Estimates, from a fitted model

# ML-estimated melting point T_m [K]
TaI$_{5}$: 660
DyBIr: 1900
Nd$_{26}$Os$_{8}$In$_{9}$: 1200
wurtzite-stannite Ag2ZnGeS4: 1200
cubic TaGa$_{2}$ (Fm$\bar{3}$m, cubic): 1500
Cu$_{2}$MnSnTe$_{4}$: 920
tetragonal NaF$_{5}$ (I4/m, tetragonal): 260
Li2MgSnS4: 1200
La3Ga5O12: 1900
HSi$_{4}$: 990
SiW2: 2500
SrGaAsO: 1500
Ag$_{2}$GePdS$_{4}$: 1000
Ba$_{2}$SO$_{5}$: 1500
IF: 350
Cs$_{0.37}$Rb$_{1.63}$SBr$_{6}$: 770
LiTi2N: 1700
RbAsPbS$_{4}$: 780
Sm3Ga4Ag4: 1300
CsBaBrCl2: 1000
CeSn$_{2}$Mn$_{3}$: 1500
NiPdSi: 1400
cubic MnGaPt$_{2}$ (Pm$\bar{3}$m, cubic): 1500
As8Ga7In: 1300
Cu$_{2}$Rh: 1400
H$_{3}$KO$_{2}$: 520
KPdBr$_{3}$: 680
Ba$_{2}$TlF$_{5}$: 1200
Cl$_{4}$Rb$_{2}$Sr: 990
Br5Cs3Fe: 770
CeTe0.4625Se1.3875: 1800
MnMgP: 1500